Estimated by a model fitted to DFT

## InGaZnO4 (P2/m), vanadium migration by the interstitial mechanism, ordered crystalline, charge +5
surrogate HSE06 results
migration barrier: 1.58 eV